These calculated values have been blurred a little, so none is exact

With approximate HSE06, we obtain for a complex of substitutional B on the Si sublattice and F replacing an O atom in α-quartz SiO2 a binding energy (positive if they attract) (B_Si(-1) + F_O(+1) → B_Si–F_O(0)) of 3.17 eV.